Approximate values from a learned model for possibly hypothetical materials (not calculations):

* amorphous Si67Mg19Sc9Ta5 oxide: ML-r2SCAN with HSE06's shift (remark: a learned potential made the glass; this method failed a lab check) predicted Tauc gap 5.97 eV
* non-crystalline Ge7Te70Se10S13: ML-r2SCAN with HSE06's shift (remark: a learned potential made the glass; this method failed a lab check) predicted Tauc gap 0.63 eV
* non-crystalline 49.3Ta2O5-50.7TiO2 (mol%): ML-r2SCAN with HSE06's shift (remark: a learned potential made the glass; this method failed a lab check) predicted Tauc gap 4.33 eV
* amorphous Si57Cu43 oxynitride with 10% N: ML-r2SCAN with HSE06's shift (remark: a learned potential made the glass; this method failed a lab check) predicted Tauc gap 4.19 eV
* amorphous Nb87Mo9P4 oxide: ML-r2SCAN with HSE06's shift (remark: a learned potential made the glass; this method failed a lab check) predicted Tauc gap 4.07 eV
* amorphous Si78Ca22 oxynitride with 43% N: ML-r2SCAN with HSE06's shift (remark: a learned potential made the glass; this method failed a lab check) predicted Tauc gap 5.25 eV
* non-crystalline Si52Se18Te30: ML-r2SCAN with HSE06's shift (remark: a learned potential made the glass; this method failed a lab check) predicted Tauc gap 1.36 eV
* non-crystalline 40.8La2O3-59.2TiO2 (mol%): ML-r2SCAN with HSE06's shift (remark: a learned potential made the glass; this method failed a lab check) predicted Tauc gap 4.63 eV
* melt-quenched amorphous Al<sub>0.67</sub>Ca<sub>0.13</sub>Si<sub>0.1</sub>Mg<sub>0.1</sub>O<sub>1.1</sub>N<sub>0.22</sub>: ML-r2SCAN with HSE06's shift (remark: a learned potential made the glass; this method failed a lab check) predicted Tauc gap 4.91 eV
* amorphous Si94W6 oxide: ML-r2SCAN with HSE06's shift (remark: a learned potential made the glass; this method failed a lab check) predicted Tauc gap 5.69 eV
* non-crystalline Si0.78Mg0.19B0.03O1.35N0.296: ML-r2SCAN with HSE06's shift (remark: a learned potential made the glass; this method failed a lab check) predicted Tauc gap 5.84 eV
* non-crystalline 56.2Nb2O5-34.4MgO-9.4CaO (mol%): ML-r2SCAN with HSE06's shift (remark: a learned potential made the glass; this method failed a lab check) predicted Tauc gap 4.31 eV
* non-crystalline 63HfO2-37WO3 (mol%): ML-r2SCAN with HSE06's shift (remark: a learned potential made the glass; this method failed a lab check) predicted Tauc gap 4.15 eV
* non-crystalline As48Se32Ta20: ML-r2SCAN with HSE06's shift (remark: a learned potential made the glass; this method failed a lab check) predicted Tauc gap 1.44 eV
* non-crystalline Si0.46Ba0.39Y0.15O0.849N0.457: ML-r2SCAN with HSE06's shift (remark: a learned potential made the glass; this method failed a lab check) predicted Tauc gap 3.85 eV
* non-crystalline W9Ge3S88: ML-r2SCAN with HSE06's shift (remark: a learned potential made the glass; this method failed a lab check) predicted Tauc gap 2.02 eV